Rough figures, taken from calculations and perturbed at random

polar orthorhombic HfO2, Sc on Hf's site next to interstitial H
functional: approximate HSE06
reaction energy gain for Sc_Hf(-1) + H_i(+1) → Sc_Hf–H_i(0): 0.15 eV